Estimated by a model fitted to DFT

Calculations on S on O's site next to W on Ga's site in beta-Ga2O3 (space group C2/m) with surrogate HSE06 (remark: shallow levels aren't counted) yield a charge-state transition level (3+/2+) referenced to the VBM of 1.85 eV.
With ML-predicted HSE06, we obtain for the V_O–Be_Y complex in C-type yttrium oxide (remark: shallow levels aren't counted) a charge-state transition level (0/1-) referenced to the VBM of 4.75 eV.
With ML-estimated HSE06, we obtain for the Fᵢ–Cr_C complex in 4H-silicon carbide (space group P6₃mc) a binding energy of the complex (E_F at the VBM, energy cost of separating the pair) of 0.7 eV.
Calculations on the Liᵢ–S_Si complex in silicon with estimated HSE06 (remark: shallow levels aren't counted) yield a charge-state transition level (1+/0) referenced to the VBM of 1.05 eV.
Calculations on diffusion of the Sb_C-V_C complex in diamond-cubic carbon (doubly negative) with surrogate HSE06 yield a migration barrier of 9.28 eV.
With ML-estimated HSE06, we obtain for the P_Si–Hf_Si complex in beta-silicon nitride (space group P6₃/m) a binding energy of the complex ((Hf_Si-P_Si)²⁻ from Hf_Si¹⁻ + P_Si¹⁻, energy cost of separating the pair) of 0.91 eV.
With ML-HSE06, we obtain for the Niᵢ–P_O complex in rutile tin dioxide (space group P4₂/mnm) a binding energy of the complex ((P_O-Niᵢ)⁵⁺ from P_O³⁺ + Niᵢ²⁺, energy cost of separating the pair) of -1.22 eV.
Calculations on In on Al's site next to interstitial H in α-Al2O3 (space group R-3c) with ML-estimated HSE06 yield a binding energy of the complex ((In_Al-Hᵢ)¹⁻ from In_Al⁰ + Hᵢ¹⁻, energy cost of separating the pair) of 0.57 eV.
With estimated HSE06, we obtain for the Crᵢ–C_Ge complex in germanium a binding energy of the complex (neutral defects, energy cost of separating the pair) of 0.4 eV.
With estimated HSE06, we obtain for B on Sc's site next to B on Sc's site in cubic Sc2O3 (space group Ia-3) a binding energy of the complex (neutral defects, energy cost of separating the pair) of 0.7 eV.
With ML-HSE06, we obtain for Na on B's site next to interstitial Cu in cubic BAs (space group F-43m) (remark: shallow levels aren't counted) a charge-state transition level (0/1-) referenced to the VBM of 0.64 eV.
With estimated HSE06, we obtain for the Hᵢ–Li_Zr complex in HZO (space group Pc) (atomically ordered alloy) a binding energy of the complex (neutral defects, energy cost of separating the pair) of 5.15 eV.
With ML-predicted HSE06, we obtain for Be on Hf's site next to Ti on Hf's site in monoclinic HfO2 (space group P21/c) a binding energy of the complex ((Be_Hf-Ti_Hf)⁰ from Be_Hf⁰ + Ti_Hf⁰, energy cost of separating the pair) of 0.44 eV.
With surrogate HSE06, we obtain for Mn on Al's site next to P on Al's site in wurtzite AlN (space group P63mc) a binding energy of the complex ((Mn_Al-P_Al)²⁺ from Mn_Al⁰ + P_Al²⁺, energy cost of separating the pair) of 0.23 eV.
With ML-HSE06, we obtain for the Naᵢ–Fᵢ complex in α-quartz silica (space group P3₂21) a binding energy of the complex ((Fᵢ-Naᵢ)¹⁺ from Fᵢ⁰ + Naᵢ¹⁺, energy cost of separating the pair) of 0.25 eV.
With estimated HSE06, we obtain for W on Ga's site next to a vacancy of N in wurtzite GaN (space group P63mc) a binding energy of the complex (neutral defects, energy cost of separating the pair) of 2.28 eV.